Estimates for ideal, clean interfaces

ML-predicted r2SCAN+rVV10 predicts that tetragonal RuO₂(100) deposited on cubic TmNiSb(110) (remark: this method failed a lab check: work of separation) has an ideal work of separation (W_sep) of 2.91 J m⁻².
ML-predicted r2SCAN+rVV10 gives the CuZn(110)/Nb₂O₅(111) interface (remark: this method failed a lab check: a work of adhesion's change between two substrates) a separation work of 0.69 J m⁻².
ML-predicted r2SCAN+rVV10 predicts that hexagonal BeO(10-10) deposited on orthorhombic BeO₂H₂(001) has an ideal work of separation (W_sep) of 1.16 J m⁻².
ML-predicted r2SCAN+rVV10 gives tetragonal Mo₃B₂(100) deposited on hexagonal Zr(10-11) an ideal work of separation (W_sep) of 5.22 J m⁻².
ML-predicted r2SCAN+rVV10 predicts that orthorhombic TaB(010) deposited on W(110) [Im-3m] has an ideal work of separation (W_sep) of 6.38 J m⁻².
ML-predicted r2SCAN+rVV10 predicts that cubic YNi₂(100) deposited on cubic Cs₂PbCl₆(100) (remark: this method failed a lab check: work of separation) has an ideal work of separation (W_sep) of 2.55 J m⁻².
ML-predicted r2SCAN+rVV10 gives tetragonal ZrO₂(101) deposited on hexagonal SrIn₂P₂(0001) an ideal work of separation (W_sep) of 0.99 J m⁻².
ML-predicted r2SCAN+rVV10 predicts that cubic NdTe(100) deposited on cubic NaCl(100) (remark: this method failed a lab check: work of separation) has an ideal work of separation (W_sep) of 0.24 J m⁻².
ML-predicted r2SCAN+rVV10 gives the AgMg(110)/HfGeO₄(001) interface (remark: this method failed a lab check: a work of adhesion's change between two substrates) a separation work of 1.52 J m⁻².
ML-predicted r2SCAN+rVV10 predicts that rhombohedral Zr₃O(0001) deposited on trigonal SnSe₂(0001) (remark: this method failed a lab check: work of separation) has an ideal work of separation (W_sep) of 3.76 J m⁻².
ML-predicted r2SCAN+rVV10 predicts that Im-3m K(111) on P63/mcm Ti5Si3(0001) has an ideal work of separation (W_sep) of 1.09 J m⁻².
ML-predicted r2SCAN+rVV10 predicts that tetragonal AlInP₂(100) [zincblende (110)] deposited on cubic BaZrO₃(100) has an ideal work of separation (W_sep) of 1.1 J m⁻².
ML-predicted r2SCAN+rVV10 predicts that I4mm BaSrTi2O6(100) [perovskite (110)] on P212121 GeF2(011) has an ideal work of separation (W_sep) of 0.87 J m⁻².
ML-predicted r2SCAN+rVV10 predicts that orthorhombic PtGe(001) deposited on orthorhombic V₆Si₅(011) has an ideal work of separation (W_sep) of 2.61 J m⁻².
ML-predicted r2SCAN+rVV10 predicts that cubic SrMg(110) deposited on cubic NbN(100) has an ideal work of separation (W_sep) of 1.51 J m⁻².
ML-predicted r2SCAN+rVV10 gives P-3m1 Ta2C(10-10) on Pm-3m NbRh3(100) an ideal work of separation (W_sep) of 5.75 J m⁻².